# Estimates from a network trained on simulations for real and hypothetical materials (not calculations)

Formula  Space group  Method  E_coh [eV per atom]
intermetallic Ti₄Fe₂Mg₅  P2/m, No. 10  ML-r2SCAN meta-GGA  3.3
intermetallic Sr₂NiAuPt  P4/mmm, No. 123  ML-r2SCAN meta-GGA  4.0